Estimates, from a fitted model

For each compound: ML-estimated bulk modulus [GPa]; ML-estimated thermal conductivity [W/m·K]
SrFe₂ = 60 9.4
Y₀.₃Ce₀.₇B₆ = 175 39.7
DyCr₂Si₂ = 111 17.2
CP = 109 96
LaMnIn₅ = 61 20.0
Re₀.₈W₀.₂Si = 263 15.8
Pr₃SbO₆ = 98 1.43
MgGeSb₂ = 49.0 6.5